Machine-learning estimates for possibly hypothetical materials (not calculations):

With ML-r²SCAN, we obtain for Eu$_{3}$N$_{4}$O$_{9}$Si$_{6}$ (P3, #143) a hole effective mass of 48 m_0.

Calculations on BrFGe (Pna2$_{1}$, #33) with ML-r²SCAN yield a hole effective mass of 1.7 m_0.

Calculations on AlCsP$_{2}$S$_{5}$Te$_{2}$ (C2, #5) with ML-r2SCAN+rVV10 yield a hole effective mass of 1.5 m_0.

With ML-r²SCAN, we obtain for Ba$_{5}$Ca$_{5}$K$_{4}$P$_{8}$ (P2$_{1}$, #4) a hole effective mass of 3.2 m_0.